# Machine-learning estimates for possibly hypothetical materials (not simulated directly)

compound & space group & theory & remark & result \\
\hline
hexagonal Y$_{3}$SiPb$_{3}$Au$_{2}$ & P-62m & ML-r²SCAN+rVV10 & - & bulk modulus 78 GPa \\
triclinic BaZnOSe & P1 & ML-DFT (r2SCAN) & - & shear modulus 22.7 GPa \\
Sr$_{0.5}$Ca$_{0.5}$Hf$_{0.5}$Sn$_{0.5}$O$_{3}$/BaTiO$_{3}$ interface on a (001) YInO$_{3}$ substrate & - & an ML model of a dielectric-dependent hybrid + SOC & this method failed a lab check & hole barrier from the first layer into the second -1.03 eV \\
amorphous Ni58Si42 oxide & - & ML-r²SCAN+rVV10 & a learned potential made the glass & Young's modulus 81 GPa \\